Estimated by a model fitted to DFT

F-43m LiAlSi(100) on Fm-3m MgO(100) | surrogate r²SCAN+rVV10 | work of separation (WoS): 1 J m⁻²